Task: estimate the ML-HSE06+SOC result for an In<sub>0.625</sub>Ga<sub>0.375</sub>P/In<sub>0.3125</sub>Ga<sub>0.6875</sub>As<sub>0.5</sub>P<sub>0.5</sub> heterostructure, (110) orientation, at the in-plane lattice constant of GaAs (remark: this method failed a lab check).
Answer: conduction band offset E<sub>c</sub>(In<sub>0.3125</sub>Ga<sub>0.6875</sub>As<sub>0.5</sub>P<sub>0.5</sub>) − E<sub>c</sub>(In<sub>0.625</sub>Ga<sub>0.375</sub>P) -0.1 eV

Q: What does ML-r²SCAN+rVV10 give for TlTeBr [C2/m]?
A: The predicted VBM–CBM gap is 1.1 eV.

Q: What does ML-r²SCAN give for amorphous Sn91Hf9 oxide (remark: a learned potential made the glass)?
A: The DC dielectric constant is 15.

Task: estimate the ML-r²SCAN result for In<sub>2</sub>Sn<sub>3</sub>Si<sub>2</sub> [I4/mmm].
Answer: mean linear CTE at room temperature 18 ×10⁻⁶ K⁻¹

Q: What does ML-r²SCAN+rVV10 and HSE06 give for MnB₂SeSO₂ [#159]?
A: The low-frequency dielectric constant is 8.

Task: estimate the ML-r²SCAN and r²SCAN+rVV10 result for PrPS<sub>4</sub> [I4<sub>1</sub>/acd].
Answer: ε<sub>∞</sub> 5.2

Task: estimate the ML model of a learned potential result for amorphous Ge oxynitride with 12% N.
Answer: ρ 3.4 g/cm3

Q: What does ML-r²SCAN give for CrNpOS<sub>2</sub> [C2/m]?
A: The predicted VBM–CBM gap is 0.1 eV.